Estimates for ideal, clean interfaces

1. platinum silicide (011) on Ge4As2Te7 (0001): ML-predicted r2SCAN+rVV10 (remark: this method failed a lab check: work of separation) work of separation 0.75 J m-2
2. tantalum hemicarbide (0001) on copper diselenide (010): ML-predicted r2SCAN+rVV10 work of separation 3.62 J m-2
3. Fm-3m PrH2(110) on P63/mcm Hf5Ge3(10-10): ML-predicted r2SCAN+rVV10 work of separation 2.29 J m-2
4. zirconium monogermanide (110) on indium phosphide (100): ML-predicted r2SCAN+rVV10 (remark: this method failed a lab check: work of separation) work of separation 2.03 J m-2